Neural-network predictions for real and hypothetical materials.

crystal; symmetry; system; functional; E_form [eV]
BaAl(BO3)Cl2; #190; neutral vacancy on the boron sublattice, in the boron-rich limit; ML-r²SCAN; 9.93
Sr3PuRe2N8; #164; neutral vacancy on the nitrogen sublattice, in the nitrogen-rich limit; ML-r²SCAN; 1.52
La6IrP2Se3; #12; neutral vacancy on the lanthanum sublattice, in the lanthanum-rich limit; ML-r2SCAN+rVV10; 3.88
Ca2La5YMg6Rh4; #38; neutral vacancy on the lanthanum sublattice, in the lanthanum-rich limit; ML-r²SCAN; 2.31